Calculated results with some random noise added

approximate HSE06 predicts that a nearest-neighbor In_Hf–Ta_Hf pair in baddeleyite-type hafnia has a charge-state transition level (0/+) referenced to the VBM of 0.75 eV.

approximate HSE06 predicts that a nearest-neighbor B_Al–Sc_Al pair in wurtzite aluminum nitride [No. 186] has a charge-state transition level (-/0) referenced to the VBM of 5.84 eV.